Values estimated by a neural network for known or invented materials

We ran ML-r²SCAN on dilute-limit Sr incorporation in face-centered cubic Mo and found that its heat of solution from its element is 4.84 eV.

When dilute-limit Ag incorporation in fcc Rh is calculated with ML-r²SCAN, the heat of solution from its element is 1.13 eV.

We ran ML-r²SCAN on dilute-limit Ni incorporation in fcc Cu and found that its heat of solution from its element is 0.08 eV.

We ran ML-r²SCAN on dilute-limit P incorporation in fcc Ru and found that its heat of solution from its element is 0.07 eV.

When a dilute Pd solute in C (R-3m) is calculated with ML-r²SCAN+rVV10, the heat of solution from its element is 5.87 eV.

We ran ML-r²SCAN on dilute-limit Ti incorporation in face-centered cubic Au and found that its heat of solution from its element is -1.16 eV.

When dilute-limit Ga incorporation in Ba (No. 194) is calculated with ML-r²SCAN, the heat of solution from its element is -0.27 eV.

We ran ML-r²SCAN on dilute-limit Al incorporation in Ga (No. 139) and found that its heat of solution from its element is 0.26 eV.

When dilute-limit Sn incorporation in Sb (No. 166) is calculated with ML-r²SCAN+rVV10, the heat of solution from its element is 0.05 eV.

When a dilute Ir solute in Co (P63/mmc) is calculated with ML-r²SCAN, the heat of solution from its element is 0.14 eV.

When dilute-limit Bi incorporation in Ta (No. 229) is calculated with ML-r²SCAN, the heat of solution from its element is 0.73 eV.

We ran ML-r²SCAN on a dilute Ga solute in Ti (P63/mmc) and found that its heat of solution from its element is -1.15 eV.